Surrogate-model predictions

## La2O3 (P-3m1), As migration by the interstitial mechanism, hexagonal, charge +5
ML-predicted r²SCAN results
migration barrier: 1.97 eV

## θ-Al2O3 (C2/m), Re interstitial migration, q = +3
ML-predicted HSE results
migration barrier: 1.71 eV

## zinc-blende ZnTe (F-43m), N interstitial migration, q = +1
estimated HSE results
migration barrier: 0.9 eV

## wurtzite AlN, complex of interstitial Cl and a Zn-for-Al substitution
ML-estimated HSE results
binding energy (positive if they attract) (Zn_Al(0) + Cl_i(+1) → Zn_Al–Cl_i(+1)): 0.58 eV